Properties predicted by machine learning for materials that may not exist

ML-r2SCAN+rVV10 with HSE06 band edges run on tetragonal Rb2HgO2(001) on top of tetragonal LuPO4(100) finished: conduction offset (film less substrate) = -1.2 eV
ML-r2SCAN+rVV10 with HSE06 band edges run on R-3m CaCN2(01-12) on F-43m BN(110) finished: conduction offset (film less substrate) = -0.7 eV